Rough figures, taken from calculations and perturbed at random

approximate HSE06 run on monoclinic HfO2 (P21/c), Ba on Hf's site next to Ba on Hf's site (remark: Ba_Hf–Ba_Hf(-2) has rearranged away from the named sites; the host may rearrange around Ba_Hf(0)) finished: E_bind ((Ba_Hf-Ba_Hf)²⁻ from Ba_Hf²⁻ + Ba_Hf⁰, positive = bound) = 1.29 eV
approximate HSE06 run on 4H-SiC, interstitial C paired with a Sc substitutional on Si (C_i–Sc_Si) finished: E_bind ((Sc_Si-C_i)⁺ from Sc_Si⁻ + C_i²⁺, positive = bound) = 1.91 eV
approximate HSE06 run on wurtzite AlN, interstitial H atom paired with a Be substitutional on Al (H_i–Be_Al) finished: E_bind ((Be_Al-H_i)²⁻ from Be_Al⁻ + H_i⁻, positive = bound) = -0.34 eV